# Surrogate-model predictions for real and hypothetical materials (not simulated directly)

Formula  Symmetry  Case  Theory  Polycrystalline lattice thermal conductivity (100 nm grain size) [W/m-K]
Li6AsS5I  Cc  at 300 K  ML-DFT (r2SCAN)  1.04
Sr3AlAs3  Pnma  temperature: 300 K  ML-r2SCAN+rVV10  1.47
Ag2GaLaO4  I-4  temperature: 300 K  ML-DFT (r2SCAN)  0.90
YBr3  C2/m  temperature: 300 K  ML-r2SCAN+rVV10  0.69